Calculated results with some random noise added

We ran approximate HSE06 on the -4 state of vacancy-mediated Be_Al (V_Al partner) in Al2O3 (θ-phase) (remark: The guest and the vacancy have formal charges of one sign, so they may repel, and be kept together only by the definition) and found that its migration barrier (along [0 1 0]) is 2.37 eV.
When the first-neighbour pair formed by the Y_Ge substitutional defect and one H atom in an interstitial position in quartz-type GeO2 is calculated with approximate HSE06 (remark: the host may rearrange around Y_Ge–H_i(-2); at or just beyond a band edge in HSE06), the distance of the 0/-2 level below the conduction band is -0.31 eV.
We ran approximate HSE06 on one Ge atom in place of a host Si atom with an interstitial N atom as its nearest neighbour in diamond cubic Si [Fd-3m] and found that its +1/0 level below the conduction band minimum is 0.63 eV.
When the +5 state of the interstitial Ta atom in HfSiO4 [I41/amd] (zircon-type) is calculated with approximate r2SCAN, the kinetic barrier to long-range diffusion (along [0 0 1]) is 1.37 eV.
When N on C's site next to P on Si's site in 4H-SiC is calculated with approximate HSE06, the +2/0 ionization level above the VBM is 1.85 eV.
We ran approximate HSE06 on the nearest-neighbour pair of C substituting for O and the C_O substitutional defect in bixbyite In2O3 [Ia-3] (remark: C_O–C_O(+8) is lower with its parts further apart; C_O–C_O(+8) may not be converged; the host may rearrange around C_O(+4); a level of C_O–C_O may be missing) and found that its stabilization energy of the pair in C_O(+4) + C_O(+4) → C_O–C_O(+8) is -4.29 eV.
When a La atom occupying a Hf site paired with La on the Hf site in monoclinic HfO2 [P21/c] is calculated with approximate HSE06 (remark: the host may rearrange around La_Hf–La_Hf(0)), the binding energy (positive if they attract) (La_Hf(0) + La_Hf(0) → La_Hf–La_Hf(0)) is 1.24 eV.
We ran approximate r2SCAN on diffusing N interstitials, q = -3 in ZrO2 [P21/c] (monoclinic) (remark: The r2SCAN search in 96 sites also met a path whose top is at only about 1.2 eV) and found that its migration barrier (within the (1 0 0) plane) is 2.48 eV.
We ran approximate HSE06 on Al replacing a Zn atom beside Al substituting for Ga in InGaZnO4 [P2/m] (an ordered alloy) and found that its binding energy (positive if they attract) (between neutral defects) is -0.46 eV.
When a nearest-neighbor pair of S substituting for O and a Mg atom occupying a Si site in alpha-quartz SiO2 is calculated with approximate HSE06, the binding energy (positive if they attract) (Mg_Si(-2) + S_O(0) → Mg_Si–S_O(-2)) is 0.69 eV.
When a nearest-neighbor pair of interstitial H and substitutional Al on the C sublattice in diamond is calculated with approximate HSE06, the complex binding energy for total charge -1 is -0.48 eV.
When S substituting for O in wurtzite ZnO is calculated with approximate HSE06 (remark: the host may rearrange around S_O(+2)), the position of the +2/0 level above the VBM is 0.27 eV.
When a complex of Al substituting for Ga and N at an O site in β-Ga2O3 is calculated with approximate HSE06, the energy gain upon Al_Ga(0) + N_O(0) → Al_Ga–N_O(0) is 0.42 eV.
We ran approximate HSE06 on Be on Ga's site next to Si on As's site in zinc-blende GaAs [F-43m] and found that its binding energy (positive if they attract) (between neutral defects) is -0.06 eV.
We ran approximate HSE06 on a complex of Na on the Ca site and an Y atom occupying a Ca site in CaF2 [Fm-3m] and found that its fixed-charge binding energy for Na_Ca(0) + Y_Ca(+1) → Na_Ca–Y_Ca(+1) is 0.23 eV.
We ran approximate HSE06 on interstitial Al in charge state +1 in Ge (diamond-cubic) and found that its migration energy (in all three dimensions) is 0.87 eV.